# A fitted model's guesses for possibly hypothetical materials (not simulated directly)

* AlN (10-10) contacted by HfC: ML-r²SCAN with HSE06 band edges (remark: this method failed a lab check) E<sub>c</sub> − E<sub>F</sub> at the interface 2.59 eV